Surrogate-model predictions

Compound	Functional	Remark	Work of separation W_sep [J m-2]
P-6m2 NbN(10-11) on R-3m LiRhO2(10-14)	ML-estimated r2SCAN+rVV10	this method failed a lab check: work of separation	3.8
MgTe₂O₅(010) [Pbcn] with a CdCN₂(112̄0) [R3̄m] overlayer	ML-estimated r2SCAN+rVV10	-	0.87